Pd (110) (Fm-3m) grown on Ga₂Se₃ (010) (Cc)
functional: ML-r2SCAN+rVV10
remark: this method failed a lab check
ideal work of separation (W_sep): 2.04 J m-2

P63/mmc Co(0001) on P-3m1 CaMg2As2(0001)
functional: ML-r2SCAN+rVV10
remark: this method failed a lab check
ideal work of separation (W_sep): 1.58 J m-2

HfSi (110) (Pnma) grown on CoGa (110) (Pm-3m)
functional: ML-r2SCAN+rVV10
remark: this method failed a lab check
ideal work of separation (W_sep): 3.09 J m-2

Pm-3m Ti3AlN(100) on P4/nmm SnO(001)
functional: ML-r2SCAN+rVV10
remark: this method failed a lab check
ideal work of separation (W_sep): 1.14 J m-2

Ta₂N (10-10) (P-31m) grown on PbSb₂O₆ (10-11) (P-31m)
functional: ML-r2SCAN+rVV10
remark: this method failed a lab check
ideal work of separation (W_sep): 3.63 J m-2

R-3m RbNdS2(10-14) on P21/m V2O5(001)
functional: ML-r2SCAN+rVV10
remark: this method failed a lab check
ideal work of separation (W_sep): 0.54 J m-2

Bi₂MoO₆ (100) (Pca2₁) grown on ZnO (11-20) (P6₃mc)
functional: ML-r2SCAN+rVV10
remark: this method failed a lab check
ideal work of separation (W_sep): 1.54 J m-2

ScAl₃ (100) (Pm-3m) grown on BeSe (110) (F-43m)
functional: ML-r2SCAN+rVV10
remark: this method failed a lab check
ideal work of separation (W_sep): 0.76 J m-2